Formula	Symmetry	Method	Result
Sr5In4Te4S7	Cm, #8	ML-hybrid DFT (HSE06)	high-frequency dielectric constant 5.65
CsCuInP6O18	P-1, #2	ML-r2SCAN+U and HSE06	high-frequency dielectric constant 2.43
BaSrHf2As4O16	C2/m, #12	ML-hybrid DFT (HSE06)	high-frequency dielectric constant 2.92
copper scandium fluoride CuScF5	C2/c, #15	ML-DFT (r2SCAN)	high-frequency dielectric constant 2.55
As2TeS2	C2, #5	ML-DFT (r2SCAN)	electronic contribution to the dielectric constant from r2SCAN 9.4
praseodymium erbium gallium telluride PrErGa2Te6	Pnma, #62	ML-r2SCANh	high-frequency dielectric constant 9.4
radium osmium palladium oxide Ra10Os2Pd3O21	P6_3mc, #186	ML-DFT (r2SCAN)	high-frequency dielectric constant 5.06
titanium copper silver sulfide TiCuAg3S4	I-4, #82	ML-r2SCAN and r2SCAN+rVV10	high-frequency dielectric constant 7.95
Ba3Ge2Si2Se	P2_1/m, #11	ML-DFT (r2SCAN)	electronic contribution to the dielectric constant from r2SCAN 8.2
vacancy-ordered double perovskite Rb2PtI6	-	ML-hybrid DFT (HSE06)	high-frequency dielectric constant 5.00
LaTi2CuO6	I4/mmm	ML-hybrid DFT (HSE06)	high-frequency dielectric constant 5.56
ordered Mg0.5Zn0.5O	Cmcm, #63	ML-DFT (r2SCAN)	high-frequency dielectric constant 3.47
Ca2Mg5Zn3Ge5O20	Pc, #7	ML-DFT (r2SCAN)	electronic contribution to the dielectric constant from r2SCAN 3.18
Eu(OH)2Cl	C2/m, #12	ML-r2SCAN+rVV10 and HSE06	high-frequency dielectric constant 3.28
WO2Cl2	Pnma, #62	ML-hybrid DFT (HSE06)	high-frequency dielectric constant 3.69
NaNiMo2SeO7	C2/m, #12	ML-r2SCAN+U and HSE06	high-frequency dielectric constant 4.40
Mg2CoSiNi2Mo2O12	R3	ML-HSE06, on the structure from r2SCAN+U+rVV10	high-frequency dielectric constant 4.82
Ba2Ge3O8	C2/m, #12	ML-hybrid DFT (HSE06)	high-frequency dielectric constant 3.38
AgCu2PO4	P4_1, #76	ML-DFT (r2SCAN)	electronic contribution to the dielectric constant from r2SCAN 4.90
Zr2(CN2)Br6	P4/mbm, #127	ML-DFT (r2SCAN)	high-frequency dielectric constant 3.80
SrLa12Sn2TcO24	P-1, #2	ML-DFT (r2SCAN)	electronic contribution to the dielectric constant from r2SCAN 4.45
calcium niobium oxide CaNbO4	P-1, #2	ML-DFT (r2SCAN)	high-frequency dielectric constant 3.81
Be4ThN4	I422	ML-hybrid DFT (HSE06)	high-frequency dielectric constant 5.90
PtZn4Si3O12	R-3	ML-DFT (r2SCAN)	electronic contribution to the dielectric constant from r2SCAN 3.90
Sr3Zn2O5	Cmcm	ML-r2SCAN+U and HSE06	high-frequency dielectric constant 3.66
calcium praseodymium ruthenium oxide Ca2PrRuO6	P2_1/c, #14	ML-hybrid DFT (HSE06)	high-frequency dielectric constant 4.84
La3Mn2Fe4Te6N3	P-1, #2	ML-DFT (r2SCAN)	high-frequency dielectric constant 13.1
Sr2InBi4Sb3O14	Cc, #9	ML-DFT (r2SCAN)	high-frequency dielectric constant 5.07
Ga2MoO6	P42/mnm	ML-DFT (r2SCAN)	electronic contribution to the dielectric constant from r2SCAN 6.05
strontium zirconium oxide Sr2Zr3O8	C2/m, #12	ML-DFT (r2SCAN)	high-frequency dielectric constant 3.67
KCrP2O5S2	C2, #5	ML-DFT (r2SCAN)	high-frequency dielectric constant 3.22
cesium yttrium calcium oxide CsYCaO3	Cmcm, #63	ML-DFT (r2SCAN)	electronic contribution to the dielectric constant from r2SCAN 3.38